ML-r2SCAN+rVV10 gives a-Sn<sub>0.56</sub>In<sub>0.26</sub>Ge<sub>0.18</sub>O<sub>1.87</sub> (remark: a learned potential made the glass) a mass density of 6.3 g/cm³.
ML-r2SCAN+rVV10 predicts that Bi<sub>2</sub>Pb<sub>3</sub>O<sub>6</sub> [Cmcm, No. 63] (remark: without LO-TO splitting) has a highest optical phonon frequency at Γ of 597 cm^-1.
ML-HSE06 predicts that a-S<sub>44</sub>Se<sub>17</sub>Si<sub>39</sub> (remark: a learned potential made the glass) has a predicted electronic band gap ignoring tail states of 3.3 eV.
ML-r²SCAN predicts that the Ni–As antisite pair in Ni<sub>3</sub>As<sub>4</sub>O<sub>8</sub> [P-42<sub>1</sub>c, No. 114] (charge: 0) has a close anti-site pair energy of 2.6 eV.
an ML model of the study of adsorption in HSE06 (starting from r2SCAN's structures) predicts that a (1 1 -2)-oriented RhZr<sub>2</sub>Ge<sub>2</sub> surface [C2/m, No. 12] has an OH adsorption energy (HSE06) of -1.5 eV.
ML-HSE06 with spin–orbit coupling gives Al0.75In0.25As/Al0.125Ga0.875As0.1875P0.8125 on GaAs(110) (remark: this method failed a lab check) a conduction-band offset (second layer minus the first layer) of 0.1 eV.
ML-r²SCAN predicts that a (1 1 1)-oriented Al<sub>2</sub>ZnMo surface [I4/mmm, No. 139] has an E<sub>vac</sub> − E<sub>F</sub> of 4.4 eV.
ML-r2SCAN+rVV10 predicts that amorphous Hf84Sr11Lu5 oxide (remark: a learned potential made the glass) has a formation energy E<sub>f</sub> of -3.7 eV atom⁻¹.
ML-r²SCAN predicts that SiO<sub>2</sub>/HfO<sub>2</sub> (amorphous, oxide dipole layer with Po/Ra = 50/50) (remark: a learned potential made the glass; this method failed a lab check; the HfO2 is largely crystalline) has a ΔV<sub>th</sub> of -1.32 V.
ML-HSE06 gives Sr3ScAgIrO8 [P-4m2] a predicted electronic band gap of 1.1 eV.
ML-r²SCAN gives ThLi<sub>2</sub>K<sub>2</sub>S<sub>4</sub> [C2/m, No. 12] a ΔE<sub>f</sub> of -1.8 eV atom⁻¹.
ML-r2SCAN with HSE06 band edges gives a NiB/3C-SiC(110) Schottky junction (remark: this method failed a lab check) a φ<sub>Bn</sub> of 0.6 eV.
ML-r2SCAN+rVV10 with HSE06 band edges gives DyAlS<sub>3</sub>(11-20) (R3c) contacted by IrO<sub>2</sub>(100) (remark: this method failed a lab check; 4f levels left out) a φ<sub>Bn</sub> of 2.0 eV.
ML-r²SCAN gives Fe<sub>13</sub>Pa [Fm-3c, No. 226] a predicted electronic band gap of 0.0 eV.
ML-r2SCAN+U predicts that a neutral missing Be atom (Va<sub>Be</sub>) in Be<sub>20</sub>VSc<sub>12</sub> [I23, No. 197] (under beryllium-rich conditions) has a defect formation energy of 1.3 eV.
ML-r2SCAN+U gives PtScSbO<sub>6</sub> [P-31c, No. 163] a shear modulus μ of 88 GPa.